Neural-network predictions for real and hypothetical materials:

Q: What does ML-r2SCAN give for Y4Ni3Zn (P4/mmm)?
A: The unscreened intraband plasma energy is 4.90 eV.